Note: every value here is a machine-learned estimate of the named method's result; none was calculated or measured. Some random noise has been added.

Evaluating the relaxed separation work (lower of the values for leaving the impurity on the film or on the substrate) for Cu(111)/WSi2(001) with 0.60 ML of C between film and substrate (remark: this method has passed no lab check, and failed one on pairs that react) with ML-predicted r2SCAN+rVV10 gives 1.9 J/m2.
We report the ML-predicted r2SCAN+rVV10 impurity-modified work of separation for the NiAl(110)/B-terminated ZrB2(0001) junction incorporating Al at 0.56 monolayer coverage (remark: this method has passed no lab check, and failed one on pairs that react) as about 4.0 J/m2.
Q: What is the ML-predicted r2SCAN energy of segregation (dopant at the optimal interface site minus dopant in the semiconductor) for a single Mg atom replacing Si at the interface that Si(110) forms with La (fcc) (remark: an idealized interface)? A: -2.5 eV.
Within the ML-predicted HSE06 approximation, the E<sub>b</sub> (neutral pair from neutral constituents, energy cost of separating the pair) for an oxygen monovacancy paired with aluminum at an interstitial site (V<sub>O</sub>–Al<sub>i</sub>) in cubic Y<sub>2</sub>O<sub>3</sub> takes the value 2.1 eV.
Using ML-predicted HSE06, we find that the binding energy (positive if they attract) (between neutral defects) for the Li_Ge-O_Ge complex in zinc-blende Si0.5Ge0.5 (an ordered alloy) is about 2.4 eV.
For the Co_Si-S_Ge complex in zincblende SiGe (an ordered alloy), the ML-predicted HSE06 binding energy Eb (positive if bound) for neutral defects is 2.07 eV.
Within the ML-predicted r2SCAN approximation, the best-site segregation energy for an extra Li atom between lattice sites in the interfacial region of YZn (relaxed from COD 1541248)/Si(110) (remark: an idealized interface) takes the value about -0.1 eV.
Applied to the Pd(001)/Sr-terminated SrHfO3(101) junction incorporating 1.1e15 F atoms per square centimetre (remark: not checked against measurements), ML-predicted r2SCAN gives the separation energy per unit area (after relaxation, impurity kept on the side that minimizes the energy) as 0.5 J/m2.
Based on ML-predicted HSE06, the binding energy (positive if they attract) (between neutral defects) for Ba on Ga's site next to interstitial Cr in zinc-blende GaAs (F-43m) is estimated at about 2.0 eV.
